{"formula": "BaTi4O9 (BT4)", "sg": "#59", "case": "H in an interstitial position (H_{i})", "xc": "an ML model of the study of a defect (r2SCAN, against HSE06's band edges, with one trapped carrier's self-interaction removed)", "remark": "further charges may be stable", "defect's formation energy in mid-gap, under the growth that favours it [eV]": -0.15}
{"formula": "La2Au3Sn2", "sg": "C2/m", "xc": "ML-r2SCAN", "plasma frequency [eV]": 3.56}
{"formula": "Mn4CrO8", "sg": "#12", "xc": "ML-r2SCAN+U and HSE06", "static permittivity": 11.1}
{"formula": "Sr7Ta8O27", "sg": "#160", "xc": "ML-HSE06", "predicted band gap [eV]": 4.17}